AlO6ScTe (P-31c, no. 163), fluorine substitutional on tellurium, in the growth that favours it most
functional: ML-r2SCAN with HSE06 band edges
remark: further charges may be stable
defect formation energy at mid-gap: 7.63 eV

ZnIn2O4 (Fd-3m), Au on Zn's site, in the growth that favours it most
functional: ML-r2SCAN with HSE06 band edges
remark: further charges may be stable
defect formation energy at mid-gap: 2.11 eV

Cd2Mg2SeTe3 (C2, no. 5), iodine substitutional on tellurium, in the growth that favours it most
functional: ML-r2SCAN+rVV10 with HSE06 band edges
remark: further charges may be stable
defect formation energy at mid-gap: 0.19 eV

Ca6OSn2 (Fm-3m, no. 225), fluorine at an interstitial site
functional: an ML model of the study of a defect (r2SCAN, against HSE06's band edges)
remark: further charges may be stable
defect formation energy at mid-gap under the most favorable growth conditions: 0.58 eV

ordered Mg0.5Zn0.5Po (Pna21, no. 33), missing polonium atom, in the growth that favours it most
functional: ML-r2SCAN+rVV10 with HSE06 band edges
remark: further charges may be stable
defect formation energy at mid-gap: 2.26 eV

Ag2CdO3SiTe (Cm, no. 8), antimony substitutional on tellurium
functional: an ML model of the study of a defect (r2SCAN, against HSE06's band edges)
remark: further charges may be stable
defect formation energy at mid-gap under the most favorable growth conditions: 1.57 eV

Ba2GeO4 (P21/c), La on Ba's site, in the growth that favours it most
functional: ML-r2SCAN with HSE06 band edges
remark: further charges may be stable
defect formation energy at mid-gap: -0.48 eV

Li2Ca2MgSn2Te6 (R-3m), interstitial H
functional: an ML model of the study of a defect (r2SCAN+rVV10, against HSE06's band edges)
remark: further charges may be stable
defect formation energy at mid-gap under the most favorable growth conditions: 1.42 eV